SmTiO3Br(100) in C2/m, from the bulk band edges by ML-hybrid DFT (HSE06) (remark: 4f levels left out) => electron affinity 3.8 eV
K10Si4O13 in Pm by ML-DFT (r2SCAN) => minimum lattice thermal conductivity 1.0 W/(m K)
Fddd TiSi2(111) on Pnnm CrB4(100) by ML-r²SCAN+rVV10 => shortest distance across 2.0 Å
intermetallic VPd6Al in P4/mmm by ML-DFT (r2SCAN) => unscreened plasma energy of free electrons 3.4 eV